Neural-network predictions for possibly hypothetical materials (not calculations)

We ran ML-r2SCAN meta-GGA on Mg7In2GaIr (P4/nmm) and found that its plasma frequency is 4.89 eV.
We ran ML-r2SCAN+rVV10 with HSE06 band edges on the Cmce Bi$_2$TeO$_6$(010)/Cmc2$_1$ Si$_2$N$_2$O(010) heterojunction and found that its valence offset (film less substrate) is -0.38 eV.
We ran ML-r2SCAN+U on SrCoTi$_2$O$_6$ (Pmn2$_1$, no. 31) and found that its hole mass is 7.5 m_e.
When C$_6$H$_{13}$Cl$_2$FO (P-1, no. 2) is calculated with ML-r2SCAN+rVV10, the hole mass is 10.5 m_e.
When amorphous Sn61Ga27W12 oxide is calculated with ML-r2SCAN meta-GGA (remark: a learned potential made the glass), the static dielectric constant is 13.8.
When β-Ga$_{0.75}$Al$_{1.25}$O$_3$/β-Al$_{0.25}$In$_{0.25}$Ga$_{1.5}$O$_3$ (substrate: β-Al$_{0.75}$Ga$_{1.25}$O$_3$(−201)) is calculated with an ML model of a dielectric-dependent hybrid + SOC (remark: this method failed a lab check), the hole barrier from the first layer into the second is -0.47 eV.
When Na$_3$Ca$_2$TaO$_6$ (Fddd, no. 70) is calculated with ML-r2SCAN meta-GGA, the mean electron mass is 1.25 m_e.
We ran ML-r2SCAN+rVV10 on Rb$_2$Mg$_3$Te$_4$ (Pm, no. 6) and found that its mean lattice thermal conductivity with one isotope of each element at 300 K by the Boltzmann equation in r2SCAN is 0.64 W/(m K).
We ran ML-r2SCAN with HSE06's shift on Ta-S-Ge glass (48 at.% S and 2 at.% Ge, balance Ta) (remark: a learned potential made the glass; this method failed a lab check) and found that its predicted Tauc gap is 2.67 eV.
When Rb2TlFeO4 (Cmc21) (at 300 K) is calculated with ML-r2SCAN+U, the isotopically pure lattice thermal conductivity is 1.34 W/(m K).
We ran ML-r2SCAN+D3 on amorphous Ge30Sb9As10Se43Te8 (remark: a learned potential made the glass) and found that its formation energy is -0.08 eV/atom.
We ran ML-HSE06 + SOC on GaSb$_{0.5625}$As$_{0.4375}$/AlP (substrate: GaAs(001)) (remark: this method failed a lab check) and found that its hole barrier from the first layer into the second is 1.65 eV.
We ran ML-r2SCAN+rVV10 on CuAu5Se3 (P21/m) and found that its plasma frequency is 1.93 eV.
When BiGaO$_3$ (P2$_1$/m, no. 11) is calculated with ML-r2SCAN meta-GGA (remark: without LO-TO splitting), the top optical phonon is 687 cm-1.
We ran ML-r2SCAN+rVV10 on a P-4m2 CdZnTe$_2$(100) [zincblende (110)]/Fm-3m ThSe(100) junction (remark: this method failed a lab check) and found that its work of separation is 0.91 J/m².
When WSb (P-6m2, no. 187) is calculated with ML-r2SCAN meta-GGA, the mean linear thermal expansion at 300 K is 7.2 ppm/K.
We ran ML-r2SCAN with HSE06 band edges on a Ti$_3$Pt$_5$/GaN(000-1) Schottky junction (remark: this method failed a lab check) and found that its electron barrier is 1.12 eV.
When Sr-doped Mo at 600 K is calculated with ML-r2SCAN meta-GGA, the free energy of segregation to grain boundaries is -2.24 eV.
We ran ML-r2SCAN meta-GGA on a Ca$_3$Mo/amorphous ZrO$_2$ gate stack (remark: a learned potential made the glass) and found that its unrelaxed work of separation is 3.43 J/m².
When Nb substituting for Zr in Ca$_2$ZrTiSi$_2$O$_{10}$ (P-1, no. 2) is calculated with ML-HSE06 hybrid DFT (remark: further charges may be stable), the transition level above valence band (0/-1) is 4.70 eV.
We ran ML-r2SCAN with hybrid band edges on the amorphous Hf$_{0.6}$Ti$_{0.4}$O$_{1.45}$N$_{0.36}$/4H-SiC heterojunction (remark: a learned potential made the glass; this method failed a lab check) and found that its electron barrier is -0.33 eV.
We ran ML-r2SCAN+rVV10 on a P-3m1 PtSe$_2$(0001)/Fm-3m GdSb(100) junction (remark: this method failed a lab check) and found that its work of separation is 0.59 J/m².
When NaBr (Fm-3m, no. 225) is calculated with ML-G0W0 with spin-orbit coupling, the predicted band gap is 7.01 eV.
We ran ML-r2SCAN+rVV10 on Hg$_2$InSe (C2/m, no. 12) and found that its bulk modulus is 28.7 GPa.